Estimated by a model fitted to DFT

estimated HSE06 gives Sr<sub>Al</sub>-W<sub>Al</sub> in α-Al<sub>2</sub>O<sub>3</sub> a complex binding energy (neutral pair from neutral constituents, energy released on pairing) of 4.71 eV.
ML-estimated HSE06 predicts that As<sub>Hf</sub>-F<sub>i</sub> in monoclinic HfO<sub>2</sub> (remark: shallow levels aren't counted) has an E<sub>CBM</sub> - E(4−/2−) of 0.64 eV.
ML-predicted HSE06 predicts that Br<sub>O</sub>-Zr<sub>Ge</sub> in rutile GeO<sub>2</sub> has a complex binding energy (E<sub>F</sub> at the VBM, energy released on pairing) of 0.08 eV.
ML-predicted HSE06 gives Ca<sub>Sr</sub>-V<sub>O</sub> in antiferrodistortive SrTiO<sub>3</sub> a complex binding energy (Ca<sub>Sr</sub><sup>0</sup> + V<sub>O</sub><sup>2+</sup> -> (Ca<sub>Sr</sub>–V<sub>O</sub>)<sup>2+</sup>, energy released on pairing) of -0.16 eV.
surrogate HSE06 gives Br<sub>Si</sub>-Pt<sub>Si</sub> in 4H-SiC (remark: shallow levels aren't counted) an E(1+/2+) - E<sub>VBM</sub> of 0.98 eV.
ML-predicted HSE06 gives Ag<sub>Si</sub>-S<sub>Si</sub> in Si-I (remark: shallow levels aren't counted) an E<sub>CBM</sub> - E(1+/2+) of 1.12 eV.
estimated HSE06 gives Te<sub>Sb</sub>-F<sub>i</sub> in zinc blende GaSb a complex binding energy (neutral pair from neutral constituents, energy released on pairing) of 1.16 eV.
estimated HSE06 gives Ga<sub>Ca</sub>-Li<sub>Ca</sub> in CaF<sub>2</sub> (Fm-3m) (remark: shallow levels aren't counted) an E(1+/2+) - E<sub>VBM</sub> of 0.65 eV.